Properties predicted by machine learning (not simulated directly)

compound & space group & functional & reflectance (450 nm) [%] \\
\hline
La$_{2}$MgSn$_{2}$ & C2/m, No. 12 & ML-r2SCAN & 47.8 \\
GaPd$_{2}$Pr & Pnma & ML-r2SCAN & 50.7 \\
Y$_{2}$InSn$_{2}$ & P4/mbm, No. 127 & ML-r2SCAN & 54.7 \\
Hf2Ni2Sb & P4/mbm & ML-r2SCAN & 51.6 \\